Estimated by a model fitted to DFT

1. monoclinic HfO2, Cd on Hf's site next to N on O's site: ML-predicted HSE06 binding energy (positive if they attract) (Fermi level at the conduction band's bottom) -0.54 eV